# Machine-learning estimates for possibly hypothetical materials (not first-principles results)

We ran ML-r2SCAN+rVV10 on amorphous S20Ag15In65 (remark: a learned potential made the glass) and found that its ρ is 6.52 g/cm^3. We ran ML-r2SCAN+rVV10 on amorphous Co55Ta42La3 oxide (remark: a learned potential made the glass) and found that its ρ is 6.91 g/cm^3.